Surrogate-model predictions

Q: What does estimated HSE06 give for the Ti_Hf-Fe_i pair in m-HfO2?
A: The binding energy evaluated at the conduction band's bottom is 0.1 eV.

Task: estimate the ML-predicted HSE06 result for Lu_Si–V_Si pair, q = +3 in SiC (P63mc) (4H).
Answer: rate-limiting migration barrier 4.82 eV